Output of a DFT surrogate for possibly hypothetical materials (not calculations):

CFN$_{2}$Y (#11) was studied in ML-r²SCAN (remark: without LO-TO splitting), where its highest zone-center phonon frequency equals 2129 cm-1.
Within ML-r2SCAN+U, C$_{8}$H$_{8}$DyNO$_{9}$ (#2) (remark: without LO-TO splitting) is found to have a highest zone-center phonon frequency of 3704 cm-1.
Within ML-r2SCAN+U, Sr2MnTiO5 (Ima2) (remark: without LO-TO splitting) is found to have a highest zone-center phonon frequency of 757 cm-1.
ordered Rb$_{1.5}$K$_{1.5}$P (#156) was studied in ML-r²SCAN (remark: without LO-TO splitting), where its highest zone-center phonon frequency equals 196 cm-1.
AlF$_{8}$InZn (#8) was studied in ML-r2SCAN+U (remark: without LO-TO splitting), where its highest zone-center phonon frequency equals 680 cm-1.
Within ML-r²SCAN, Gd$_{2}$Mg$_{2}$O$_{5}$ (#11) (remark: without LO-TO splitting) is found to have a highest zone-center phonon frequency of 663 cm-1.
Within ML-r²SCAN, Ba3Hf2O7 (Cc) (remark: without LO-TO splitting) is found to have a highest zone-center phonon frequency of 724 cm-1.
Within ML-r²SCAN, Sn$_{11}$Ti$_{6}$V$_{15}$Y$_{2}$ (#25) (remark: without LO-TO splitting) is found to have a highest zone-center phonon frequency of 292 cm-1.
Within ML-r²SCAN, As$_{12}$Cd$_{2}$Co$_{8}$Ga$_{4}$MnTe$_{3}$ (#160) (remark: without LO-TO splitting) is found to have a highest zone-center phonon frequency of 289 cm-1.
Within ML-r²SCAN, Bi$_{3}$ClSe$_{4}$ (#87) (remark: without LO-TO splitting) is found to have a highest zone-center phonon frequency of 191 cm-1.
CuKLiO$_{10}$Si$_{4}$ (#2) was studied in ML-r²SCAN (remark: without LO-TO splitting), where its highest zone-center phonon frequency equals 1159 cm-1.
Sc2FeTa3O12 (Pc) was studied in ML-r2SCAN+U (remark: without LO-TO splitting), where its highest zone-center phonon frequency equals 867 cm-1.